Estimates for ideal, clean interfaces

Formula; Method; Remark; W_sep [J/m2]
Pnma Ni3B(001) on Fd-3m C(111); ML-predicted r2SCAN+rVV10; this method failed a lab check: work of separation; 5.32